Machine-learning estimates, not calculations

monoclinic HfO2, Zr–Re defect pair (ZrHf–ReHf) by ML-estimated HSE06 hybrid DFT -> complex binding energy ((Re_{Hf}–Zr_{Hf})′ formed from Re_{Hf}′ + Zr_{Hf}^{×}, > 0 is attractive) 0.03 eV
MgO, Y–Sb defect pair (YMg–SbMg) by ML-estimated HSE06 hybrid DFT -> complex binding energy ((Sb_{Mg}–Y_{Mg})^{••} formed from Sb_{Mg}^{•} + Y_{Mg}^{•}, > 0 is attractive) -0.27 eV
ordered Hf0.5Zr0.5O2 (Pc, no. 7), Ge–Ca defect pair (GeHf–CaHf), an ordered alloy by surrogate HSE06 hybrid DFT (remark: shallow levels aren't counted) -> (0/2-) defect level above the top of the valence band 1.39 eV
tungstenite (WS2) (P63/mmc, no. 194), O–vacancy defect pair (O_{i}–v_{W}) by ML-HSE06 hybrid DFT -> complex binding energy ((v_{W}–O_{i})^{×} formed from v_{W}^{×} + O_{i}^{×}, > 0 is attractive) 1.35 eV
beta-Si3N4 (P63/m, no. 176), Na–Zr defect pair (Na_{i}–Zr_{Si}) by estimated HSE06 hybrid DFT -> complex binding energy ((Zr_{Si}–Na_{i})^{×} formed from Zr_{Si}′ + Na_{i}^{•}, > 0 is attractive) 1.02 eV
β-Ga2O3 (C2/m), Be on Ga's site next to Mn on Ga's site by ML-estimated HSE06 hybrid DFT -> complex binding energy ((Be_{Ga}–Mn_{Ga})′′ formed from Be_{Ga}′ + Mn_{Ga}′, > 0 is attractive) -0.38 eV
Cu2O (Pn-3m), P on O's site next to Si on O's site by ML-HSE06 hybrid DFT (remark: shallow levels aren't counted) -> (2+/+) defect level above the top of the valence band 0.02 eV
SiGe (F-43m), Mn migration by the interstitial mechanism, ordered zinc-blende, charge +2 by ML-estimated r2SCAN meta-GGA -> migration barrier 0.74 eV
4H-SiC (P63mc, no. 186), Sn–B defect pair (SnSi–BC) by ML-predicted HSE06 hybrid DFT -> complex binding energy ((B_{C}–Sn_{Si})^{•} formed from B_{C}^{•} + Sn_{Si}^{×}, > 0 is attractive) 0.61 eV
InGaZnO4 (P2/m, no. 10), Sr–Be defect pair (SrIn–BeZn), an ordered alloy by ML-HSE06 hybrid DFT -> complex binding energy ((Be_{Zn}–Sr_{In})^{×} formed from Be_{Zn}^{×} + Sr_{In}^{×}, > 0 is attractive) 0.51 eV
zinc-blende CdTe (F-43m), C on Te's site next to I on Te's site by ML-predicted HSE06 hybrid DFT -> complex binding energy (neutral defects, > 0 is attractive) 1.25 eV
sinoite (Si2N2O), Te–Re defect pair (TeN–ReSi) by ML-estimated HSE06 hybrid DFT -> complex binding energy (neutral defects, > 0 is attractive) 2.75 eV
GaAs, vanadium interstitial paired with a substitutional O impurity at the As site by surrogate HSE06 hybrid DFT (remark: shallow levels aren't counted) -> (2+/+) defect level above the top of the valence band 0.37 eV
2H-MoS2 (P63/mmc, no. 194), vacancy–Nb defect pair (VS–NbMo) by ML-predicted HSE06 hybrid DFT (remark: shallow levels aren't counted) -> (-/2-) defect level above the top of the valence band 1.34 eV
alpha-quartz GeO2 (P3121), Li on Ge's site next to interstitial Cu by ML-estimated HSE06 hybrid DFT (remark: shallow levels aren't counted) -> (+/0) defect level above the top of the valence band 1.48 eV
CuAu-type In0.5Ga0.5As, vacancy–F defect pair (VGa–FAs), an ordered alloy by surrogate HSE06 hybrid DFT -> complex binding energy ((F_{As}–v_{Ga})^{×} formed from F_{As}^{••} + v_{Ga}′′, > 0 is attractive) 2.36 eV